The numbers that follow are not calculations or measurements: all are machine-learned estimates of what the specified method would give. Some random noise has been added.

When a layer of W(110) on a substrate of tungsten carbide-type TaN(10-10) with 0.25 ML of B sandwiched between them (remark: not checked against measurements) is treated with ML-r2SCAN, the interfacial work of separation is about 2.1 J/m².
For the complex binding energy (sum of the two neutral formation energies minus that of the neutral pair) of a defect pair in Ga2O3 with a single Pt atom replacing Ga next to Mg occupying one Ga site, ML-HSE06 yields 1.5 eV.
Next is YOF(0001) (rhombohedral oxyfluoride structure) coated with Pd(001), with H at a coverage of 1.07 ML at the boundary (remark: this method failed a lab check: a work of adhesion's change between two substrates), where ML-r2SCAN+rVV10 puts the relaxed work of adhesion at about 0.6 J/m².
We consider substitutional C sitting between the La5Si3 film and the Si(001) surface (remark: an idealized interface), for which the ML-r2SCAN segregation energy per dopant atom is -1.2 eV.
At the ML-HSE06 level, the binding energy (separated minus paired, all defects neutral) for interstitial C as a nearest neighbour of one Hf atom in an interstitial position in SiC (F-43m) is 2.2 eV.
[ML-r2SCAN+rVV10] The film-substrate work of separation (including relaxation, with the impurity remaining on the surface where it is more stable) for an interface holding 5.7e14 atoms/cm² of C between Au(001) and aluminium diboride-type ScB2(10-11) (remark: this method has passed no lab check, and failed one on pairs that react) is 1.7 J/m2.
The entry for a single Sc interstitial at the interface of Nb6C5 on Si(111) (remark: an idealized interface) records the ML-r2SCAN segregation energy (best interface site versus semiconductor bulk, negative values favour pile-up) as -2.45 eV.
For reference, the ML-HSE06 binding energy (drop in energy from two distant neutral defects to one neutral pair) for a single La atom replacing Ge with interstitial Au as its nearest neighbour in quartz-type GeO2 is about 2.53 eV.
For a system consisting of Na occupying one Si site adjacent to the H-on-Ge substitution in SiGe, ordered as zinc blende (the real alloy is random), the ML-HSE06 binding energy (neutral pair relative to its separate neutral parts, positive if bound) is about 2.3 eV.
We report the ML-r2SCAN dopant segregation energy (positive if the dopant prefers the semiconductor interior to every interface site) for the amorphous AlO1.29N0.14/Si(001) interface with a single Ga atom replacing Si (remark: an idealized interface; a learned potential made the glass) as 0.0 eV.
The value we adopt for the ML-HSE06 total neutral-cluster binding energy of a vacant site bordered by one Se and three B in substitutional positions in silicon is about 5.07 eV.
With exchange and correlation described by ML-r2SCAN, the solute segregation energy (energy with the dopant at its preferred interface site less that with it in the semiconductor) for a substitutional C atom at the junction of amorphous Ho0.7Si0.3O1.41N0.16 and Ge(001) (remark: an idealized interface; a learned potential made the glass) is -1.2 eV.
For the neutral-pair binding energy of the nearest-neighbour configuration of Ta on the Si sublattice and substitutional Nb on the Ge site in SiGe (F-43m), ML-HSE06 yields 2.2 eV.
The ML-HSE06 number for the pair stabilization energy (energy saved by combining two neutral defects into a neutral complex) of a single Cu atom replacing Si in the first coordination shell of Ti on a host lattice site in silicon is about 1.5 eV.
Note that the ML-HSE06 binding energy (cost of moving the two defects far apart, all species neutral) for Mn occupying one Si site paired with the Zr_Ge substitutional defect at nearest-neighbour distance in SiGe, ordered as zinc blende (the real alloy is random) is about 1.8 eV.
Property: vacancy-dopant cluster binding energy (amount by which the neutral cluster lies below all its isolated neutral parts); system: the dopant-decorated vacancy SeIn3V in silicon; ML-HSE06 value: about 7.3 eV.
For a system consisting of a single Ta interstitial next to one C atom in place of a host Ge atom in Ge (Fd-3m), the ML-HSE06 binding energy (cost of moving the two defects far apart, all species neutral) is 1.47 eV.
For Zn occupying one Mo site directly beside the Ag adatom in monolayer MoS2, ML-HSE06 gives the pair binding energy (energy of the isolated neutral defects minus that of the neutral pair) as 1.76 eV.
